Estimated by a model fitted to DFT

Formula	Symmetry	System	Theory	Result
monoclinic hafnium dioxide	-	As-Sn pair (AsO–SnHf)	ML-HSE06	pairing energy for neutral defects (> 0 is attractive) 0.63 eV
ordered Hf₀.₅Zr₀.₅O₂	Pc	Zn-Zn pair (ZnZr–ZnZr), an ordered alloy	estimated HSE06	pairing energy for Zn_{Zr}′ + Zn_{Zr}× ⇌ (Zn_{Zr}-Zn_{Zr})′ (> 0 is attractive) 1.11 eV
wurtzite BeO	P63mc	Si on O's site next to interstitial H	estimated HSE06	pairing energy for E_F at midgap (> 0 is attractive) 4.31 eV
Ge (germanium)	-	Pt-Ge pair (Pt_{Ge}–Geᵢ)	estimated HSE06	pairing energy for Pt_{Ge}× + Geᵢ× ⇌ (Pt_{Ge}-Geᵢ)× (> 0 is attractive) 1.95 eV
4H-carborundum	P6₃mc	Lu-Li pair (Lu_{Si}–Liᵢ)	ML-estimated HSE06	pairing energy for neutral defects (> 0 is attractive) 3.42 eV
alpha-aluminium oxide	R-3c	vacancy-Cu pair (V_{Al}–Cuᵢ)	estimated HSE06	pairing energy for neutral defects (> 0 is attractive) 11.5 eV
hafnon (hafnium orthosilicate)	-	B-Ba pair (BHf–BaHf)	ML-predicted HSE06	pairing energy for B_{Hf}× + Ba_{Hf}× ⇌ (B_{Hf}-Ba_{Hf})× (> 0 is attractive) 2 eV
bixbyite In2O3	Ia-3	Ca on In's site next to a vacancy of In	surrogate HSE06	pairing energy for Ca_{In}× + V_{In}• ⇌ (Ca_{In}-V_{In})• (> 0 is attractive) 1.57 eV
rutile stannic oxide	-	Si-Si pair (SiSn–SiSn)	ML-predicted HSE06	pairing energy for neutral defects (> 0 is attractive) 0.27 eV
Si (elemental silicon)	-	In on a lattice site neighboring the vanadium interstitial	ML-HSE06	pairing energy for In_{Si}′ + vanadiumᵢ• ⇌ (In_{Si}-vanadiumᵢ)× (> 0 is attractive) 0.7 eV
ZnO (zinc(II) oxide)	-	Sc-vacancy pair (ScZn–VO)	surrogate HSE06	pairing energy for Sc_{Zn}• + V_{O}× ⇌ (Sc_{Zn}-V_{O})• (> 0 is attractive) -0.37 eV
MgO	Fm-3m	Al on Mg's site next to P on O's site	surrogate HSE06	pairing energy for E_F at the CBM (> 0 is attractive) 1.03 eV
GaN (gallium(III) nitride)	-	Cu-Na pair (Cu_{Ga}–Naᵢ)	ML-HSE06	pairing energy for Cu_{Ga}′′ + Naᵢ• ⇌ (Cu_{Ga}-Naᵢ)′ (> 0 is attractive) 1.49 eV
wurtzite AlN	P63mc	Nb on Al's site next to O on N's site	ML-HSE06	pairing energy for Nb_{Al}•• + O_{N}• ⇌ (Nb_{Al}-O_{N})••• (> 0 is attractive) -1.47 eV
monoclinic zirconium oxide	-	Cl-In pair (ClO–InZr)	ML-HSE06	pairing energy for Cl_{O}••• + In_{Zr}′ ⇌ (Cl_{O}-In_{Zr})•• (> 0 is attractive) 1.27 eV
InGaZnO₄ (indium gallium zinc oxide)	P2/m	La-vacancy pair (LaZn–VIn), an ordered alloy	ML-estimated HSE06	pairing energy for E_F at the VBM (> 0 is attractive) 0.75 eV